Surrogate-model predictions for materials that may not exist (not simulated directly).

compound & space group & case & theory & result \\
\hline
SnCd$_9$Zn$_2$Mg$_3$S$_{16}$ & P2/m & temperature: 300 & ML-r2SCAN+rVV10 & isotopically pure average lattice thermal conductivity at 300 K (r2SCAN, BTE) 2.88 W/(m K) \\
GaGeP & R3m & - & ML-DFT-r2SCAN & isotopically pure average lattice thermal conductivity at 300 K (r2SCAN, BTE) 49 W/(m K) \\
CoTmKS$_3$ & Cmcm & at a temperature of 300 K & ML-r2SCAN+rVV10 & lattice thermal conductivity κ$_{pure}$ of isotopically pure material 2.55 W/(m K) \\
ZrMgAs$_2$O$_8$ & I$\bar{4}$m2 & at a temperature of 300 K & ML-DFT-r2SCAN & lattice thermal conductivity κ$_{pure}$ of isotopically pure material 5.1 W/(m K) \\